Surrogate-model predictions for possibly hypothetical materials

| compound | theory | remark | estimated Tauc optical gap [eV] |
|---|---|---|---|
| non-crystalline Hf$_{0.65}$Al$_{0.24}$La$_{0.11}$O$_{1.132}$N$_{0.462}$ | ML-r2SCAN with HSE06's shift | a learned potential made the glass; this method failed a lab check | 3.8 |
| amorphous Al44Hf31Nb17Ge8 oxide | ML-r2SCAN with HSE06's shift | a learned potential made the glass; this method failed a lab check | 4.5 |
| non-crystalline (B$_2$O$_3$)$_{0.67}$(La$_2$O$_3$)$_{0.33}$ | ML-r2SCAN with HSE06's shift | a learned potential made the glass; this method failed a lab check | 6.5 |
| amorphous Si51Al49 oxynitride with 35% N | ML-r2SCAN with HSE06's shift | a learned potential made the glass; this method failed a lab check | 5.3 |
| non-crystalline In$_4$Te$_{89}$S$_7$ | ML-r2SCAN with HSE06's shift | a learned potential made the glass; this method failed a lab check | 0.5 |
| non-crystalline (HfO$_2$)$_{0.456}$(TiO$_2$)$_{0.374}$(Al$_2$O$_3$)$_{0.17}$ | ML-r2SCAN with HSE06's shift | a learned potential made the glass; this method failed a lab check | 4.3 |
| non-crystalline (La$_2$O$_3$)$_{0.681}$(ZrO$_2$)$_{0.319}$ | ML-r2SCAN with HSE06's shift | a learned potential made the glass; this method failed a lab check | 5.0 |
| amorphous Ta94Ge6 oxide | ML-r2SCAN with HSE06's shift | a learned potential made the glass; this method failed a lab check | 4.7 |
| melt-quenched amorphous Hf–Zr–Nb–O (22.7 at.% Hf, 7.6 at.% Zr, 2.6 at.% Nb and 67.1 at.% O) | ML-r2SCAN with HSE06's shift | a learned potential made the glass; this method failed a lab check | 4.6 |
| non-crystalline Ge$_{28}$Se$_{52}$S$_{20}$ | ML-r2SCAN with HSE06's shift | a learned potential made the glass; this method failed a lab check | 1.8 |
| non-crystalline (SiO$_2$)$_{0.46}$(HfO$_2$)$_{0.4}$(MgO)$_{0.14}$ | ML-r2SCAN with HSE06's shift | a learned potential made the glass; this method failed a lab check | 6.0 |
| non-crystalline Si$_{0.6}$Zn$_{0.34}$Al$_{0.06}$O$_{1.067}$N$_{0.375}$ | ML-r2SCAN with HSE06's shift | a learned potential made the glass; this method failed a lab check | 4.2 |
| amorphous Ni59B36La5 oxide | ML-r2SCAN with HSE06's shift | a learned potential made the glass; this method failed a lab check | 4.7 |
| non-crystalline Zr$_{24}$Te$_{40}$S$_{36}$ | ML-r2SCAN with HSE06's shift | a learned potential made the glass; this method failed a lab check | 1.1 |
| non-crystalline Zr$_{13}$Hf$_8$Sb$_9$Te$_{70}$ | ML-r2SCAN with HSE06's shift | a learned potential made the glass; this method failed a lab check | 1.0 |
| non-crystalline (HfO$_2$)$_{0.58}$(MgO)$_{0.22}$(SiO$_2$)$_{0.2}$ | ML-r2SCAN with HSE06's shift | a learned potential made the glass; this method failed a lab check | 5.8 |
| non-crystalline (SiO$_2$)$_{0.75}$(SnO$_2$)$_{0.25}$ | ML-r2SCAN with HSE06's shift | a learned potential made the glass; this method failed a lab check | 4.5 |
| amorphous Zn52Hf29Zr19 oxide | ML-r2SCAN with HSE06's shift | a learned potential made the glass; this method failed a lab check | 4.3 |
| non-crystalline (Nb$_2$O$_5$)$_{0.54}$(Ta$_2$O$_5$)$_{0.35}$(Sc$_2$O$_3$)$_{0.11}$ | ML-r2SCAN with HSE06's shift | a learned potential made the glass; this method failed a lab check | 4.3 |
| non-crystalline Ge$_7$Sb$_{68}$S$_{25}$ | ML-r2SCAN with HSE06's shift | a learned potential made the glass; this method failed a lab check | 0.3 |
| non-crystalline (La$_2$O$_3$)$_{0.527}$(SrO)$_{0.305}$(HfO$_2$)$_{0.168}$ | ML-r2SCAN with HSE06's shift | a learned potential made the glass; this method failed a lab check | 4.9 |
| amorphous Ge12S55Te33 | ML-r2SCAN with HSE06's shift | a learned potential made the glass; this method failed a lab check | 1.0 |
| non-crystalline (SnO$_2$)$_{0.806}$(SiO$_2$)$_{0.147}$(In$_2$O$_3$)$_{0.047}$ | ML-r2SCAN with HSE06's shift | a learned potential made the glass; this method failed a lab check | 2.5 |
| non-crystalline (In$_2$O$_3$)$_{0.37}$(MgO)$_{0.63}$ | ML-r2SCAN with HSE06's shift | a learned potential made the glass; this method failed a lab check | 2.6 |